1. NiLa₂GeO₆ (space group #148), Ge vacancy (V(Ge)) diffusion, ion charge: 2, path: the easiest: ML-r2SCAN on a learned potential's paths migration energy ΔEm 2.97 eV